Machine-learning estimates for materials that may not exist (not calculations):

Calculations on a (110) slab of monoclinic Nb3Se4S2 in C2/m with ML-r2SCAN+rVV10 yield a workfunction of 5.4 eV.
With ML-r2SCAN meta-GGA, we obtain for triclinic MgAuF5 in P-1 an effective mass of a hole (m*h) of 5 m_e.